# Output of a DFT surrogate for materials that may not exist (not calculations)

BaSrAuGe3(0 1 2) surface [Fmmm]
functional: ML-r²SCAN
γ_surf: 0.69 J m⁻²

Tm5In3(0001) surface [P6_3/mcm]
functional: ML-r²SCAN
γ_surf: 1.08 J m⁻²

Tl2PdO3(10-10) surface [P6_3/mmc]
functional: ML-r²SCAN
γ_surf: 0.27 J m⁻²

ZrCd2IrO6(1 1 -3) surface [P2_1/c]
functional: ML-r²SCAN
γ_surf: 1.38 J m⁻²

RhPt2Cu5 [I4/mmm], (110) surface
functional: ML-r²SCAN
γ_surf: 1.84 J m⁻²

Si24OS47(0 1 0) surface [C2]
functional: ML-r2SCAN+rVV10
γ_surf: 0.28 J m⁻²

In2SeS2(2 1 3) surface [I4_1md]
functional: ML-r2SCAN+rVV10
γ_surf: 0.55 J m⁻²

MgSi2(1 0 0) surface [Fd-3m]
functional: ML-r²SCAN
γ_surf: 0.70 J m⁻²

Ag2MgAsSe4(1 1 1) surface [I-42m]
functional: ML-r2SCAN+rVV10
γ_surf: 0.36 J m⁻²

Ir2O3(0 1 0) surface [Pbcn]
functional: ML-r²SCAN
γ_surf: 1.93 J m⁻²

MgHf6B8C3(10-12) surface [P-3m1]
functional: ML-r²SCAN
γ_surf: 2.65 J m⁻²

SrBiZnO2(AsO4) [Pnma], (2 1 1)-oriented surface
functional: ML-r²SCAN
γ_surf: 0.73 J m⁻²

ZrLa(2 2 -1) surface [Cm]
functional: ML-r²SCAN
γ_surf: 0.98 J m⁻²

PtSbP [P213], (111) surface
functional: ML-r²SCAN
γ_surf: 1.43 J m⁻²

MnTa7(1 0 -1) surface [C2]
functional: ML-r²SCAN
γ_surf: 2.74 J m⁻²

Pb13Mo4Pt15N6(1 1 1) surface [Pm-3m]
functional: ML-r²SCAN
γ_surf: 0.68 J m⁻²

La11LuFe20O48(0 0 1) surface [F222]
functional: ML-r²SCAN
γ_surf: 1.28 J m⁻²

TbRh2N2(0 1 1) surface [Fddd]
functional: ML-r²SCAN
γ_surf: 1.42 J m⁻²

TaRh3(1 1 4) surface [P4/mmm]
functional: ML-r²SCAN
γ_surf: 2.78 J m⁻²

Sc3AlO6(1 0 0) surface [Cmc2_1]
functional: ML-r2SCAN+rVV10
γ_surf: 1.78 J m⁻²

B2 OsSi(1 1 0) surface
functional: ML-r2SCAN+rVV10
γ_surf: 2.12 J m⁻²

TlSb15Br48(0 1 0) surface [Cm]
functional: ML-r2SCAN+rVV10
γ_surf: 0.17 J m⁻²

Zr3Ta3Si2B [P-62m], (20-21) surface
functional: ML-r²SCAN
γ_surf: 2.47 J m⁻²

RbNaRu2O6 [P4/mmm], (211) surface
functional: ML-r²SCAN
γ_surf: 0.83 J m⁻²